Machine-learning estimates for materials that may not exist (not simulated directly)

Calculations on a film of La2TiO5 (001) on RbHoSe2 (0001), coincidence cell 2 with ML-r2SCAN+rVV10 yield a dipole-induced potential shift at the interface of 1.18 eV.

Calculations on CuAu(101) on HfSiO4(100) (zircon structure) with ML-r2SCAN+rVV10 (remark: this method failed a lab check) yield an interfacial work of adhesion (bounded above by 2γ of the metal) of 0.76 J/m².